Predictions of a model fitted to DFT for real and hypothetical materials (not simulated directly).

compound & symmetry & method & remark & result \\
\hline
tetragonal BeCdTe$_{4}$Zn$_{2}$ & I$\bar{4}$2m & ML-hybrid DFT (HSE06) & - & predicted band gap 2.5 eV \\
tetragonal Ga$_{2}$PoSe$_{4}$ & I4/m & ML-r2SCAN+rVV10 & - & shear modulus 21 GPa \\
orthorhombic AsSeTa$_{2}$V$_{2}$ & Pmma & ML-DFT (r2SCAN) & - & bulk modulus 81 GPa \\
β-(Al$_{x}$Ga$_{1-x}$)$_{2}$O$_{3}$ (x = 0.625)/β-Al$_{x}$In$_{1-x}$GaO$_{3}$ (x = 0.5) heterostructure, ($\bar{2}$01) orientation, at the in-plane lattice constant of β-Al$_{1.5}$Ga$_{0.5}$O$_{3}$ & - & an ML model of a dielectric-dependent hybrid + SOC & this method failed a lab check & electron barrier from the first layer into the second -1.2 eV \\